Values estimated by a neural network

With ML-DFT (r2SCAN), we obtain for Hf4AlGaMo2 in P4/mbm a width of the hyperbolic frequency range of 0.000 eV.